Machine-learning estimates, not calculations

{"compound": "MoP2(111) (Cmc21)/SiO2(100) (P43212)", "method": "ML-predicted r²SCAN+rVV10", "remark": "this method failed a lab check: work of separation", "work of separation [J/m²]": 1.69}
{"compound": "Pnma IrSi(011) on P42/mnm MgF2(101)", "method": "ML-predicted r²SCAN+rVV10", "remark": "this method failed a lab check: work of separation", "work of separation [J/m²]": 0.62}
{"compound": "TaNi3(010) (Pmmn)/GaN(110) (F-43m)", "method": "ML-predicted r²SCAN+rVV10", "remark": "this method failed a lab check: work of separation", "work of separation [J/m²]": 3.51}
{"compound": "Hf3AlN(010) (Cmcm)/CdAs2O6(10-11) (P-31m)", "method": "ML-predicted r²SCAN+rVV10", "remark": "this method failed a lab check: work of separation", "work of separation [J/m²]": 4.68}